Estimates, from a fitted model

For each compound: ML-estimated elastic constant C11 [GPa]; ML-estimated melting point T_m [K]; ML-estimated heat of formation [eV/atom]; ML-estimated Debye temperature [K]
Ba4Zr3O10 | 270, 2498, -3.60, 479
Ti0.4Ru0.6 | 340, 1957, -0.47, 396
V3Bi | 250, 1594, -0.06, 305
Au0.1Pd0.9 | 240, 1700, -0.03, 264
BV3 | 390, 2221, -0.49, 648
SnPbO4 | 220, 1582, -1.41, 401
Mg3Al2N4 | 260, 1969, -1.24, 771
LiMn3Rh | 140, 1297, -0.20, 365
RbGaSe2 | 46, 1065, -1.12, 174
HoNiZn4Ge2 | 170, 1174, -0.42, 325
TiC0.882N0.098 | 512, 3088, -1.03, 922
CsN10 | 27, 411, 0.36, 191
Li0.8Na0.2NiO2 | 210, 1373, -1.54, 484
In0.8343Al0.0927Te | 42, 904, -0.42, 160
Ca0.081Mg0.069Al0.304Si3Fe2.925Ga1.596O12 | 290, 1628, -2.51, 643
K2HfBr6 | 24, 1002, -1.89, 137